Within ML-r2SCAN meta-GGA, La2IrNd [P4/mmm] is found to have a B/G ratio of 2.65.

BaY4Fe3Co10Cu2 [R-3m, no. 166] was studied in ML-r2SCAN meta-GGA, where its B/G ratio equals 3.07.